- tetragonal CdZnTe$_{2}$(100) [zincblende (110)] deposited on rhombohedral KLaTe$_{2}$(0001), coincidence cell 2: ML-r2SCAN+rVV10 with HSE06 band edges valence band offset ΔE$_{v}$ (positive if lower in the substrate) -1.57 eV
- R-3m RbLaO2(10-14) on P21/c TaON(100): ML-r2SCAN+rVV10 with HSE06 band edges valence band offset ΔE$_{v}$ (positive if lower in the substrate) 1.08 eV
- Fd-3m Gd2Sn2O7(110) on I-42d SiO2(001), fit 2: ML-r2SCAN+rVV10 with HSE06 band edges (remark: 4f levels left out) valence band offset ΔE$_{v}$ (positive if lower in the substrate) 1.14 eV
- tetragonal InGaAs$_{2}$(112) [zincblende (110)] deposited on rhombohedral MoS$_{2}$(0001): ML-r2SCAN+rVV10 with HSE06 band edges valence band offset ΔE$_{v}$ (positive if lower in the substrate) 0.59 eV
- Pnma GeS(100) on P63/mmc SrIn2P2(0001): ML-r2SCAN+rVV10 with HSE06 band edges valence band offset ΔE$_{v}$ (positive if lower in the substrate) -0.77 eV
- trigonal SrZn$_{2}$As$_{2}$(0001) deposited on rhombohedral B$_{2}$O$_{3}$(0001): ML-r2SCAN+rVV10 with HSE06 band edges valence band offset ΔE$_{v}$ (positive if lower in the substrate) 4.42 eV
- cubic BaS(100) deposited on orthorhombic Ag$_{2}$SO$_{4}$(111): ML-r2SCAN+rVV10 with HSE06 band edges valence band offset ΔE$_{v}$ (positive if lower in the substrate) 0.85 eV
- tetragonal CdGeAs$_{2}$(100) deposited on orthorhombic BiTaO$_{4}$(010): ML-r2SCAN+rVV10 with HSE06 band edges valence band offset ΔE$_{v}$ (positive if lower in the substrate) 2.52 eV